# Approximate values from a learned model for possibly hypothetical materials

Q: What does ML-r2SCAN+rVV10 give for P6222 NbGe2(10-10) on I4/mmm BaO2(001), fit 2 (remark: this method failed a lab check)?
A: The work of separation is 2.8 J/m².

Task: estimate the ML-r2SCAN+rVV10 result for tetragonal TiTl2Br5Cl in I4mm, No. 107.
Answer: hole mass 1.0 m_e

Task: estimate the ML-r2SCAN+rVV10 result for Pd(111) on a ZnF2(100) substrate (remark: this method failed a lab check).
Answer: work of separation 0.6 J/m²

Q: What does ML-RPBE give for a tetragonal AlZn2Sc(111) slab in P4/mmm, No. 123?
A: The adsorption energy of H by RPBE is -0.3 eV.